A fitted model's guesses

With ML-r²SCAN, we obtain for Ca5SmGa9P2Rh [#166] a product of bulk resistivity and mean free path (ρ_0λ) along the optimal axis of 24.5 ×10⁻¹⁶ Ω m².
Calculations on Pt6Pd5Cd6VY2 [#164] with ML-r²SCAN yield a product of bulk resistivity and mean free path (ρ_0λ) along the optimal axis of 17.7 ×10⁻¹⁶ Ω m².
With ML-r²SCAN, we obtain for AuCa4Si3 [#123] a product of bulk resistivity and mean free path (ρ_0λ) along the optimal axis of 16.3 ×10⁻¹⁶ Ω m².
Calculations on Ru7Pd [#187] with ML-r²SCAN yield a product of bulk resistivity and mean free path (ρ_0λ) along the optimal axis of 5.55 ×10⁻¹⁶ Ω m².